Estimates from a network trained on simulations (not simulated directly).

With ML-r2SCAN, we obtain for Mn4Y3Ge2 in C2/m an imaginary part of the interband dielectric function at 1.25 eV of 25.5.

With ML-r2SCAN, we obtain for BiSn3Hf5 in Immm an imaginary part of the interband dielectric function at 1.25 eV of 25.4.

With ML-r2SCAN, we obtain for Al3Ga2 in R-3m an imaginary part of the interband dielectric function at 1.25 eV of 48.0.

With ML-r2SCAN, we obtain for Rh6NbIn in P-6m2 an imaginary part of the interband dielectric function at 1.25 eV of 42.8.

Calculations on Y6BS5 in C2/m with ML-r2SCAN yield an imaginary part of the interband dielectric function at 1.25 eV of 2.91.

Calculations on Zr4Co3Ni in Pmm2 with ML-r2SCAN yield an imaginary part of the interband dielectric function at 1.25 eV of 36.1.

Calculations on Al9Ta42Ge7B in R-3 with ML-r2SCAN yield an imaginary part of the interband dielectric function at 1.25 eV of 31.5.

With ML-r2SCAN, we obtain for Ti4Al9GaSn12Mo2 in P4/mmm an imaginary part of the interband dielectric function at 1.25 eV of 43.0.

Calculations on Pt4HgZnTa2 in C2/m with ML-r2SCAN yield an imaginary part of the interband dielectric function at 1.25 eV of 27.0.

With ML-r2SCAN, we obtain for Sc2Si in P4/nmm an imaginary part of the interband dielectric function at 1.25 eV of 19.3.

Calculations on IrLaCaO6 in P-31c with ML-r2SCAN yield an imaginary part of the interband dielectric function at 1.25 eV of 1.64.

With ML-r2SCAN, we obtain for BiAg2Sr8 in C2/m an imaginary part of the interband dielectric function at 1.25 eV of 18.6.